Estimates from a network trained on simulations for materials that may not exist

ML-RPBE run on (107)-oriented BaSr₃Mg₂SnAu₂ surface in I4/mmm finished: C adsorption energy (RPBE) = 3.24 eV